Output of a DFT surrogate for possibly hypothetical materials (not first-principles results):

At the ML-r2SCAN+rVV10 with HSE06 band edges level, palladium(001)/Zr-terminated calcium zirconate (010) shows an electron Schottky barrier of 2.92 eV.
At the ML-r2SCAN+rVV10 with HSE06 band edges level, rhodium(001)/magnesium oxide (110) shows an electron Schottky barrier of 3.37 eV.
According to ML-r2SCAN+rVV10 with HSE06 band edges, sodium(110)/rutile-type germanium dioxide (110) has an electron Schottky barrier of 0.19 eV.
At the ML-r2SCAN+rVV10 with HSE06 band edges level, CuZn(110)/rutile-type silica(110) shows an electron Schottky barrier of 3.31 eV.
According to ML-r2SCAN+rVV10 with HSE06 band edges, titanium nitride (001)/tetragonal zirconia-type hafnium oxide (101) has an electron Schottky barrier of 1.64 eV.
According to ML-r2SCAN+rVV10 with HSE06 band edges, nickel(111)/β-gallia-type gallium oxide (010) has an electron Schottky barrier of 1.23 eV.
At the ML-r2SCAN+rVV10 with HSE06 band edges level, rhodium(111)/tin monoxide (001) shows an electron Schottky barrier of -0.06 eV.
At the ML-r2SCAN+rVV10 with HSE06 band edges level, CuAu(101) on Li2SiO3(100) (lithium metasilicate structure) shows an electron Schottky barrier of 3.85 eV.
According to ML-r2SCAN+rVV10 with HSE06 band edges, Cu3Au(111)/rutile-type titanium dioxide (101) has an electron Schottky barrier of 0.44 eV.
According to ML-r2SCAN+rVV10 with HSE06 band edges, antimony(0001)/barium sulfate (100) has an electron Schottky barrier of 3.53 eV.
At the ML-r2SCAN+rVV10 with HSE06 band edges level, titanium(0001)/barium fluoride (111) shows an electron Schottky barrier of 1.84 eV.
At the ML-r2SCAN+rVV10 with HSE06 band edges level, lanthanum(111)/Li-terminated lithium aluminate (101) shows an electron Schottky barrier of 1.27 eV.
At the ML-r2SCAN+rVV10 with HSE06 band edges level, palladium(111)/Ca-terminated calcium titanate (010) shows an electron Schottky barrier of 1.73 eV.
At the ML-r2SCAN+rVV10 with HSE06 band edges level, iridium(001)/strontium orthotitanate (001) shows an electron Schottky barrier of 0.70 eV.
At the ML-r2SCAN+rVV10 with HSE06 band edges level, gold(111)/tantalum(V) nitride (110) shows an electron Schottky barrier of 0.63 eV.
According to ML-r2SCAN+rVV10 with HSE06 band edges, gallium(010)/copper aluminum oxide (01−12) has an electron Schottky barrier of 1.73 eV.